Surrogate-model predictions

estimated HSE06 predicts that a single H interstitial directly beside substitutional As on the O site in β-Ga2O3 (C2/m) (remark: shallow levels aren't counted) has a +4/+2 level, VBM-referenced of 1.35 eV. ML-estimated r2SCAN gives S_Te + V_Te complex in the +2 charge state in ZnTe (zinc-blende) a rate-limiting migration barrier of 1.45 eV. ML-estimated r2SCAN gives Pd atom at an interstitial site carrying total charge +2 in CaF2 (Fm-3m) (fluorite-type) a migration energy of 2.17 eV. surrogate HSE06 predicts that La at a Si site paired with N at a Si site in 4H-SiC (P63mc) has a binding energy of the neutral pair of 2.55 eV. estimated HSE06 gives the As_Be-F_i complex in wurtzite BeO (remark: shallow levels aren't counted) a 0/-2 level, VBM-referenced of 6.68 eV. surrogate HSE06 predicts that substitutional Cl on the As site paired with an extra O atom between lattice sites at nearest-neighbour distance in cubic BAs has a binding energy, neutral complex from neutral partners of 0.82 eV. ML-predicted HSE06 predicts that the Re_Hf-Y_Si pair in hafnon (HfSiO4) (remark: shallow levels aren't counted) has a +1/0 level relative to the VBM of 2.91 eV. ML-predicted HSE06 gives Fe on Al's site next to interstitial Be in alpha-Al2O3 (R-3c) an energy gain upon Fe_Al(-1) + Be_i(+2) → Fe_Al–Be_i(+1) of 1.73 eV. ML-estimated HSE06 gives mobile interstitial W [0] in HfO2 (P21/c) (monoclinic) a migration barrier of 2.87 eV. surrogate HSE06 predicts that a complex of a H atom at an interstitial site and an extra, interstitial Mn atom in hexagonal La2O3 has a binding energy, neutral complex from neutral partners of 2.41 eV. estimated HSE06 predicts that diffusing Ca interstitials carrying total charge +2 in HfZrO4 (Pc) (ordered ferroelectric) has a long-range migration barrier of 2.12 eV. ML-HSE06 predicts that the first-neighbour pair formed by I occupying one C site and Cu at an interstitial site in diamond (C) (remark: shallow levels aren't counted) has a E_C − ε(+4/+3) of 5.05 eV. ML-estimated HSE06 hybrid DFT gives a vacancy on the Si sublattice complexed with a vanadium atom occupying a Si lattice site in zinc-blende SiGe (chemically ordered alloy) a binding energy (positive if they attract) (vanadium_Si(-1) + v_Si(-1) → vanadium_Si–v_Si(-2)) of 0.35 eV. ML-predicted HSE06 gives substitutional C on the Al sublattice next to an extra, interstitial Li atom in wurtzite AlN (P63mc) a binding energy (positive if they attract) (Fermi level at the conduction band's bottom) of 3.91 eV. surrogate HSE06 gives a complex of B at a site normally held by Zn and substitutional Al on the Zn site at nearest-neighbour separation in wurtzite ZnO a fixed-charge binding energy for Al_Zn(+1) + B_Zn(+1) → Al_Zn–B_Zn(+2) of -0.49 eV. surrogate HSE06 predicts that a complex of one Ca atom in place of a host Ga atom and the Fe_i defect at nearest-neighbour separation in zinc-blende GaP (remark: shallow levels aren't counted) has a transition level for 0/-1 relative to the VBM of 1.56 eV. ML-estimated HSE06 predicts that a complex of a V_Si vacancy and interstitial Fe in diamond cubic Si (Fd-3m) (remark: shallow levels aren't counted) has a ε(-1/-2) referenced to the valence band edge of 1.1 eV. ML-r2SCAN gives diffusing As interstitials, q = +1 in monoclinic ZrO2 a long-range migration barrier of 2.69 eV. ML-predicted HSE06 gives the Be_Ge substitutional defect and S occupying one O site on neighbouring sites in rutile GeO2 (P42/mnm) (remark: shallow levels aren't counted) a position of the 0/-1 level above the VBM of 2.03 eV. surrogate HSE06 gives a nearest-neighbor pair of substitutional lithium on the indium sublattice and an Al_In substitution in In0.5Ga0.5As, with In and Ga in alternate (001) planes (the real alloy is mostly random) (remark: shallow levels aren't counted) a location of ε(0/-1) above the valence band edge of 0.03 eV. surrogate HSE06 gives Li occupying one Y site directly beside Na at an interstitial site in cubic Y2O3 (Ia-3) a binding energy (positive if they attract) (Li_Y(+1) + Na_i(+1) → Li_Y–Na_i(+2)) of 0.53 eV. ML-estimated HSE06 predicts that a complex of Na occupying one Ga site and one Al atom in place of a host Ga atom at nearest-neighbour separation in zinc-blende GaAs (F-43m) has a stabilization energy of the pair in Al_Ga(0) + Na_Ga(0) → Al_Ga–Na_Ga(0) of 0.09 eV. ML-predicted HSE06 gives S at a site normally held by O and a vacancy left by a missing O atom on neighbouring sites in rutile SnO2 (P42/mnm) (remark: shallow levels aren't counted) a location of ε(+4/+2) above the valence band edge of 0.68 eV. ML-HSE06 predicts that the C_N-Re_Si pair in orthorhombic Si2N2O has a neutral binding energy of 2.05 eV.